To the reader: each result here is what a machine-learned model estimates the named functional would give, not a calculation or measurement. Some random noise has been added.

Estimated separation energy per unit area (after relaxation, impurity kept on the side that minimizes the energy) for the interface between Bi(0001) and CoSi2(111) (fluorite structure) containing 7.4 atoms/nm² of B (remark: this method has passed no lab check, and failed one on pairs that react) (ML-predicted r2SCAN+rVV10): 1.1 J/m².
If you need the binding energy (neutral pair relative to its separate neutral parts, positive if bound) for a complex of one In atom in place of a host Ga atom and the Ru_Ga substitutional defect at nearest-neighbour separation in wurtzite GaN, ML-predicted HSE06 gives about 0.7 eV.
For the work of separation of W(110) on rock salt-type ZrN(001) with H at 2.4 atoms per nm² between them (remark: not checked against measurements), ML-predicted r2SCAN yields 2.20 J/m2.
The ML-predicted r2SCAN value of the segregation energy (final minus initial energy as the dopant leaves the semiconductor interior for the best interface site) for amorphous Si0.9Ge0.1O2 on Si(001) with an extra N atom between lattice sites at the interface (remark: an idealized interface; a learned potential made the glass) is -2.83 eV.
